# Output of a DFT surrogate for materials that may not exist

crystal, symmetry, method, highest plasma frequency [eV]
Ca2CuLi, Amm2, ML-r²SCAN, 5.2
NbGeNi, P-1, ML-r²SCAN, 2.7
Ruddlesden-Popper Sr4Ru3O10, I4/mmm, ML-r²SCAN, 3.6
Nb4GaSC2, P-6m2, ML-r²SCAN, 5.2
La5AlV2N3, Cmcm, ML-r²SCAN, 2.9
Mn4PdPt2, R-3m, ML-r²SCAN, 3.4
SrNb2Ir2, I4/mmm, ML-r²SCAN, 4.0
La2Ag2B4Pd7, P4/mmm, ML-r²SCAN, 4.1
Hf4GeS5, P2/m, ML-r²SCAN, 4.4
La2Hf3Cu5Rh3, C2/m, ML-r²SCAN, 3.6
Y3InNi3Te9Au3, Pm, ML-r²SCAN+rVV10, 2.4
Zr2Mg4CuAg, Amm2, ML-r²SCAN, 3.6